# A fitted model's guesses

When BrF$_{2}$K$_{2}$Rb (space group P2$_{1}$/m) is calculated with ML-r2SCAN with spin–orbit coupling, the valence spin splitting coefficient α is 0.0000 eV Å.
When K2TiTeS2 (space group P1) is calculated with ML-r2SCAN with spin–orbit coupling, the valence spin splitting coefficient α is 0.1255 eV Å.